Machine-learning estimates, not calculations

At the estimated r2SCAN+rVV10 level, NbRh3(111) (Pm-3m) covered by ThNi2(10-10) (P6/mmm) shows an ideal work of separation (W_sep) of 4.1 J/m². At the estimated r2SCAN+rVV10 level, Pm-3m TbHg(111) on Ibam Ti6Ge5(110) shows an ideal work of separation (W_sep) of 2.8 J/m².